These calculated values have been blurred a little, so none is exact

With approximate HSE06, we obtain for a substitutional N impurity at the O site in hafnium oxide HfO2 [Pca21] a trap level Et − Ev (0/−1) of 1.86 eV.

Calculations on a F–Be defect pair (F_i–Be_Si) in 4H-SiC with approximate HSE06 (remark: Be_Si–F_i can rearrange into a lower defect) yield a trap level Et − Ev (0/−1) of 0.58 eV.

With approximate HSE06, we obtain for a N–Al defect pair (N_O–Al_Sc) in C-type Sc2O3 a trap level Et − Ev (0/−1) of 2.08 eV.

With approximate HSE06, we obtain for a F–C defect pair (F_O–C_O) in hafnium zirconium oxide HfZrO4 [Pc] (alloy in an ordered configuration) (remark: the host may rearrange around C_O–F_O(+7); C_O–F_O(+7) may not be converged; the host may rearrange around C_O–F_O(+5)) a trap level Et − Ev (+7/+5) of 1.69 eV.

With approximate HSE06, we obtain for a Zr–Mg defect pair (Zr_Al–Mg_Al) in α-Al2O3 a trap level Et − Ev (0/−1) of 7 eV.